Estimated by a model fitted to DFT

| Crystal | Functional | Remark | Result |
|---|---|---|---|
| film of monoclinic NbSe3(001) on MAX-phase V2GaC(0001) | ML-estimated r²SCAN+rVV10 | - | work of interfacial separation 3.27 J m⁻² |
| film of tetragonal V8N(100) on cubic In2O3(110) | ML-estimated r²SCAN+rVV10 | this method failed a lab check: work of separation | work of interfacial separation 3.99 J m⁻² |
| Sr-ended SrVO3(001)–Ag(111) interface | ML-estimated r²SCAN+rVV10 | this method has passed no lab check, and failed one on pairs that react | work of separation (WoS) 0.88 J m⁻² |
| film of fcc Al(100) on perovskite LaRhO3(001) | ML-estimated r²SCAN+rVV10 | this method failed a lab check: work of separation | work of interfacial separation 3.24 J m⁻² |
| film of tetragonal Sn(110) on orthorhombic CaAg(001) | ML-estimated r²SCAN+rVV10 | - | work of interfacial separation 1.71 J m⁻² |
| film of tetragonal NbAs(001) on cubic Lu2Ti2O7(110) | ML-estimated r²SCAN+rVV10 | this method failed a lab check: work of separation | work of interfacial separation 2.21 J m⁻² |
| diamond-structured C(110)–Pb(001) interface | ML-estimated r²SCAN+rVV10 | this method failed its lab check | work of separation (WoS) 1.84 J m⁻² |
| film of rhombohedral SmSI(0001) on β-YSF(0001) | ML-estimated r²SCAN+rVV10 | - | work of interfacial separation 0.25 J m⁻² |
| film of anti-ThCr2Si2-type Gd2BiO2(103) on orthorhombic BaI2(001) | ML-estimated r²SCAN+rVV10 | this method failed a lab check: work of separation | work of interfacial separation 0.57 J m⁻² |
| film of rhombohedral Bi3Se4(0001) on cubic Cs2PbCl6(111) | ML-estimated r²SCAN+rVV10 | this method failed a lab check: work of separation | work of interfacial separation 0.26 J m⁻² |
| NaF(110)–Sb(0001) interface | ML-estimated r²SCAN+rVV10 | this method failed a lab check: a work of adhesion's change between two substrates | work of separation (WoS) 0.2 J m⁻² |
| Pnma NiGe(001) on Pm-3n Mo3Ge(100) | ML-estimated r²SCAN+rVV10 | - | work of interfacial separation 3.49 J m⁻² |